These notes report only estimates from a machine-learned model of what the named methods would give, not calculations or measurements. Some random noise has been added.

[ML-estimated HSE06] The pairwise binding energy for the nearest-neighbour pair of the Na-on-Si substitution and the Ni-on-Ge substitution in SiGe, ordered as zinc blende (the real alloy is random) (remark: all defects neutral) is 1.8 eV.
This section concerns the first-neighbour pair formed by one Sb atom in place of a host Si atom and a single vanadium interstitial in Si, whose neutral-pair binding energy in ML-estimated HSE06 is 0.4 eV.
System: interstitial Nb attached to the vacancy-dopant cluster Be3V in germanium (remark: all defects neutral); functional: ML-estimated HSE06; incremental interstitial binding energy: 2.06 eV.
The ML-estimated HSE06 functional places the complex binding energy (sum of the two neutral formation energies minus that of the neutral pair) for a defect pair in Ge with the N_i defect next to the H_Ge substitutional defect at 2.57 eV.
Evaluating the neutral-pair binding energy for interstitial Cr directly beside a substitutional Ba atom in Ge with ML-estimated HSE06 gives 2.1 eV.
The ML-estimated HSE06 number for the pair binding strength (energy by which the neutral pair lies below its separate neutral constituents) of SiGe containing a single B atom replacing Si and one Ni atom in place of a host Ge atom as nearest neighbours is about -0.2 eV.
The ML-estimated HSE06 prediction for the overall binding energy of a vacancy with one Se and two C on neighbouring lattice sites in germanium (remark: all defects neutral) is 2.5 eV.
What does ML-estimated HSE06 give for the attachment energy (one extra neutral interstitial joining a neutral cluster, positive if bound) of one N atom in an interstitial position bound to a cluster of one Sn substituted next to a vacancy in silicon? about 3.4 eV.
For the defect-pair binding energy for the first-neighbour pair formed by a single C atom replacing Si and a single Fe interstitial in SiGe (F-43m) (remark: all defects neutral), the ML-estimated HSE06 value is 0.8 eV.
The ML-estimated HSE06 prediction for the incremental interstitial binding energy of the complex formed when an interstitial Zn atom joins the dopant-decorated vacancy PV in silicon (remark: all defects neutral) is 5.0 eV.
The ML-estimated HSE06 functional places the defect-defect binding energy for silicon with a substitutional Ge atom sitting right next to the Ta_i defect (remark: all defects neutral) at about -0.02 eV.
Using ML-estimated HSE06, we find that the cluster binding energy (isolated neutral vacancy and dopants minus the neutral cluster) for a dopant-vacancy complex of composition MgS2V in silicon is about 7.8 eV.
The ML-estimated HSE06 functional places the interstitial binding energy (relative to the existing neutral cluster and a distant neutral interstitial, positive if bound) for one Li atom in an interstitial position attached to the Sn4V complex in Ge (Fd-3m) at 1.0 eV.
As for Ge containing N at an interstitial site attached to the S2V cluster, the capture energy (drop in energy on adding one neutral interstitial to the neutral cluster) with ML-estimated HSE06 comes out at 2.39 eV.
The total cluster binding energy for a cluster of one Ge and three N substituted next to a vacancy in silicon (remark: all defects neutral), according to ML-estimated HSE06, is 7.67 eV.
ML-estimated HSE06 predicts the pair binding energy (energy of the isolated neutral defects minus that of the neutral pair) for S substituting for Ge and Cr substituting for Si on neighbouring sites in SiGe to be about 2.2 eV.
